Crystal; Space group; System; Functional; Remark; Result
Li₃Sr₂SbO₆; C2/m; cobalt substitutional on strontium; ML-r2SCAN with HSE06 band edges; further charges may be stable; (0/-) charge transition level above the VBM 4.05 eV
LaMo₆Te₄S₄; P1; (11̄0)-oriented surface; ML-RPBE; -; H adsorption energy (RPBE) 0.19 eV